Surrogate-model predictions for materials that may not exist:

When hexagonal Y₃Mg₃Zn₂Al [P6̄2m, no. 189] is calculated with ML-r²SCAN, the bulk modulus B is 58 GPa. When tetragonal ordered Au₂S₀.₅Se₂.₅(231) [I4/m, no. 87] is calculated with ML-r²SCAN, the surface energy σ is 0.23 J/m2. When the (010) surface of K2SbAs [Amm2] is calculated with ML-r²SCAN, the work function φ is 1.95 eV. When monoclinic BaPt(SeO₄)₂ [C2/m, no. 12] is calculated with ML-r²SCAN (remark: without LO-TO splitting), the highest Γ-point phonon frequency is 930 cm-1. We ran ML-r²SCAN on Te and V on each other's sites in AlV4Fe14Si3Te2 [Amm2] (charge: 0) and found that its ΔE for site exchange of a nearby atom pair is 1.77 eV. When ZnFe4O5F4 [Imm2] is calculated with ML-r²SCAN+U, the estimated band gap Eg is 2.27 eV. We ran ML-HSE06 on triclinic RbNa₂P₃O₆N₃H₃·2H₂O [P1̄, no. 2] and found that its estimated band gap Eg is 6.55 eV. When rhombohedral Ca₂BiIrBr₆F₅(112̄0) [R3̄, no. 148] is calculated with ML-r²SCAN, the H adsorption energy (r2SCAN) is -0.47 eV. When tetragonal Li₆Zn₅SnSb₄ [I4̄, no. 82] is calculated with ML-r²SCAN+rVV10, the εs is 21.2. We ran an ML model of a dielectric-dependent hybrid+SOC on β-Al0.75Ga1.25O3/β-Al0.5In0.5GaO3 on β-Al0.75Ga1.25O3(001) (remark: this method failed a lab check) and found that its valence band offset ΔEv (positive if lower in β-Al₀.₅In₀.₅GaO₃) is -0.37 eV. When amorphous As55Al39Sr6 oxide is calculated with ML-r²SCAN (remark: a learned potential made the glass), the energy of formation (E_form) is -2.46 eV per atom. We ran ML-HSE06+D3 on rhombohedral GaMo₂Te₄ [R3̄m, no. 166] and found that its formation enthalpy is -0.24 eV per atom. We ran ML-r²SCAN+rVV10 on amorphous Ta36S35Te24Se5 (remark: a learned potential made the glass) and found that its formation energy relative to the pure elements is -0.67 eV per atom. We ran ML-r²SCAN+rVV10 with HSE06 band edges on SnF₃(111)/AlAsO₄(011̄2) and found that its valence band offset ΔEv (positive if lower in AlAsO₄) is 1.72 eV. When Pd3ScAl2 [P4/mmm] is calculated with ML-r²SCAN, the formation enthalpy is -0.94 eV per atom. When an AlAsSb (Sb content 68.75%)/In₀.₀₆₂₅Al₀.₅₆₂₅Ga₀.₃₇₅Sb heterostructure grown on GaSb(001) is calculated with ML-HSE06+SOC (remark: this method failed a lab check), the valence band offset ΔEv (positive if lower in In₀.₀₆₂₅Al₀.₅₆₂₅Ga₀.₃₇₅Sb) is -0.33 eV. When BaZnSnSe4 [Cc] is calculated with ML-HSE06, the estimated band gap Eg is 2.52 eV. When amorphous Cu77Si23 oxynitride with 12% N is calculated with ML-r²SCAN with HSE06's shift (remark: a learned potential made the glass; this method failed a lab check), the estimated band gap energy by the Tauc method is 3.33 eV. When monoclinic Sc₂Ta₂N₃(311̄) [C2/m, no. 12] is calculated with an ML model of the study of adsorption in HSE06+D4 (starting from r²SCAN's structures), the E_ads of H₂O (HSE06+D4) is -1.01 eV. When Sr2InC4 [I4/mmm] is calculated with ML-r²SCAN+rVV10, the bulk modulus B is 72 GPa. We ran ML-r²SCAN+rVV10 on orthorhombic ThS₂ [Pnma, no. 62] (at 300 K) and found that its lattice thermal conductivity κ_pure of isotopically pure material is 2.63 W/m-K. We ran ML-r²SCAN+D4 on orthorhombic Pb₂ZrF₈(100) [Pnma, no. 62] and found that its ionisation energy is 7.52 eV. When the a-Pr₀.₉Ca₀.₁O₁.₄₅–1L WS₂ interface is calculated with ML-r²SCAN with hybrid band edges (remark: a learned potential made the glass; this method failed a lab check; 4f levels left out), the conduction-edge offset (barrier for electrons) is 3.21 eV. We ran ML-r²SCAN with HSE06 band edges on PtSn on top of ZnO(0001) (remark: this method failed a lab check) and found that its n-type SBH is -0.06 eV. We ran ML-r²SCAN+rVV10 on monoclinic Mn₂CrSbS₆ [Cc, no. 9] and found that its formation enthalpy is -0.76 eV per atom. We ran ML-r²SCAN on trigonal Ni₈Mn₄OS₁₁ [P3̄1m, no. 162] and found that its average electron effective mass is 1.81 m₀. When the a-Al₀.₇Lu₀.₃O₁.₅–InGaAs₂ interface is calculated with ML-r²SCAN with hybrid band edges (remark: a learned potential made the glass; this method failed a lab check), the conduction-edge offset (barrier for electrons) is 2.98 eV. We ran ML-r²SCAN on the (010) surface of MnCd4 [Cmmm] and found that its surface energy σ is 0.67 J/m2. When hexagonal AcScGe₃(101̄0) [P6₃/mmc, no. 194] is calculated with ML-r²SCAN, the work function φ is 3.60 eV. We ran ML-r²SCAN+rVV10 on orthorhombic SnTe₂(010) [Ibam, no. 72] and found that its ionisation energy is 5.37 eV. When Ti4Al5Co5Ir4 [C2/m] is calculated with ML-r²SCAN, the estimated band gap Eg is 0.00 eV. We ran an ML model of the study of adsorption in HSE06+D4 (starting from r²SCAN+rVV10's structures) on the (10-1) surface of TiMo2C2 [C2/c] and found that its E_ads of CO (HSE06+D4) is -2.75 eV.